Machine-learning estimates, not calculations

formula	functional	work per unit area to separate the interface into two free surfaces [J m-2]
film of monoclinic LaTaO4 (100) on orthorhombic LaRhO3 (100)	surrogate r2SCAN+rVV10	1.44
film of cubic PdGa (100) on cubic Na (110)	surrogate r2SCAN+rVV10	1.39